{"formula": "V2ReIn (001)", "sg": "P4_2/n", "xc": "ML-DFT (r2SCAN)", "surface energy [J/m2]": 1.71}
{"formula": "AlGaN2 (10-10) with a Ni2In3 overlayer", "xc": "ML-DFT (r2SCAN)", "interface energy [J/m²]": 1.97}
{"formula": "CsTi2VI2Br5", "sg": "C2/c", "xc": "ML-r2SCAN+U and HSE06", "static permittivity": 6.50}
{"formula": "Sc2Sn2O7", "sg": "Fd-3m", "case": "Sc_Sn, in the growth limit that most favours this defect", "xc": "ML-r2SCAN with HSE06 band edges", "remark": "further charges may be stable", "formation energy with Fermi level in mid gap [eV]": 0.58}